These calculated values have been blurred a little, so none is exact.

For a system consisting of hexagonal SrPd5(10-10) on a tetragonal BST50(110) [perovskite (100)] substrate (remark: this method failed a lab check: a barrier's change between two metals on one substrate), the approximate r2SCAN+rVV10 with HSE06 band edges barrier height Φ_Bn is about 0.29 eV.
For a system consisting of the RuSb/AlGaN2(0001) metal-semiconductor junction (remark: this method failed its lab check), the approximate r2SCAN with HSE06 band edges barrier height Φ_Bn is 0.97 eV.
The ΔE_c (insulator relative to the semiconductor) for amorphous Ga0.5Ge0.5O1.5N0.17 on 4H-SiC (remark: a learned potential made the glass; this method failed a lab check: barrier for electrons), according to approximate r2SCAN with hybrid band edges, is about -0.89 eV.
Result for the erbium arsenide/InAlP2(001) metal-semiconductor junction (remark: this method failed a lab check: a barrier's change between two contacts on one III–V crystal; this method failed a lab check: a barrier's change between two nitrides or other such compounds on Si or Ge; 4f levels left out), approximate r2SCAN with HSE06 band edges level, barrier height Φ_Bn: about 0.76 eV.
The table lists the approximate r2SCAN+rVV10 with HSE06 band edges barrier height Φ_Bn for cubic NiMnSb(100) on a cubic MgRh2O4(100) substrate (remark: this method failed a lab check: a barrier's change between two metals on one substrate) as 1.5 eV.
Question: For the vanadium monoboride/diamond(110) metal-semiconductor junction (remark: this method failed its lab check), what is the barrier height Φ_Bn in approximate r2SCAN with HSE06 band edges? Answer: 4.3 eV.
For the barrier height Φ_Bn for palladium(111)/1L-WSSe (S side down) (remark: this method failed a lab check: a barrier's change between two contacts, against spectra), the approximate r2SCAN+rVV10 with HSE06 band edges value is about 1.11 eV.
Note on monolayer SnS on In(101) (remark: this method failed a lab check: a barrier's change between two contacts, against spectra): barrier height Φ_Bn with approximate r2SCAN+rVV10 with HSE06 band edges is 0.68 eV.
Approximate r2SCAN+rVV10 with HSE06 band edges predicts the barrier height Φ_Bn for rutile iridium oxide (110) on a vacancy-ordered double perovskite cesium zirconium chloride (100) substrate (remark: this method failed a lab check: a barrier's change between two metals on one substrate) to be about 1.23 eV.
According to approximate r2SCAN with HSE06 band edges, the barrier height Φ_Bn for the TiCu2Al/SiGe(001) metal-semiconductor junction (remark: this method failed its lab check) equals 0.3 eV.
Next is monolayer ZrSe2 on W(111) (remark: this method failed a lab check: a barrier's change between two contacts, against spectra), where approximate r2SCAN+rVV10 with HSE06 band edges puts the barrier height Φ_Bn at about 0.68 eV.
